Machine-learning estimates, not calculations

bixbyite In2O3 (Ia-3), Li on In's site next to interstitial Cu by ML-DFT-HSE06 => binding energy (energy released on pairing) for Li_In²⁻ + Cuᵢ²⁺ ⇌ (Li_In-Cuᵢ)⁰ 2.96 eV
zinc-blende cadmium telluride (F4̄3m, no. 216), Br_Te–W_Cd by ML-DFT-HSE06 => binding energy (energy released on pairing) for neutral pair from neutral constituents 0.39 eV
c-silicon, Bi_Si–Clᵢ by ML-DFT-HSE06 => binding energy (energy released on pairing) for Bi_Si⁰ + Clᵢ⁰ ⇌ (Bi_Si-Clᵢ)⁰ 0.58 eV
beta-gallia (C2/m, no. 12), Cuᵢ–Nᵢ by ML-DFT-HSE06 => binding energy (energy released on pairing) for Cuᵢ¹⁺ + Nᵢ¹⁺ ⇌ (Cuᵢ-Nᵢ)²⁺ 0.11 eV
antiferrodistortive strontium titanium oxide, Cl_O–Zn_Sr by ML-DFT-HSE06 => binding energy (energy released on pairing) for Cl_O¹⁺ + Zn_Sr²⁻ ⇌ (Cl_O-Zn_Sr)¹⁻ 0.47 eV
A-lanthanum(III) oxide, K_La–Y_La by ML-estimated DFT-HSE06 => binding energy (energy released on pairing) for Fermi level at the conduction band minimum -0.06 eV
rhombohedral lanthanum aluminum oxide (R3̄c, no. 167), S_O–V_La by ML-predicted DFT-HSE06 => binding energy (energy released on pairing) for S_O⁰ + V_La³⁻ ⇌ (S_O-V_La)³⁻ 0.73 eV
IGZO (P2/m, no. 10), P_O–Zn_In, modeled as an ordered alloy by surrogate DFT-HSE06 => binding energy (energy released on pairing) for P_O³⁺ + Zn_In¹⁻ ⇌ (P_O-Zn_In)²⁺ 2.28 eV
h-boron nitride (P6₃/mmc, no. 194), Sc_B–Naᵢ by ML-DFT-HSE06 => binding energy (energy released on pairing) for Sc_B⁰ + Naᵢ¹⁺ ⇌ (Sc_B-Naᵢ)¹⁺ 0.88 eV
cuprite dicopper oxide, Liᵢ–Mnᵢ by ML-estimated DFT-HSE06 => binding energy (energy released on pairing) for Fermi level at the valence band maximum -0.87 eV
α-germanium, C_Ge–Cᵢ by estimated DFT-HSE06 => binding energy (energy released on pairing) for Fermi level at the conduction band minimum 1.43 eV
zinc-blende indium(III) phosphide, F_P–Se_P by surrogate DFT-HSE06 => binding energy (energy released on pairing) for neutral pair from neutral constituents 0.48 eV